Task: estimate the ML-r2SCAN meta-GGA result for Sr3GaN2 (P63/mmc).
Answer: E$_{coh}$ per atom 3.6 eV/atom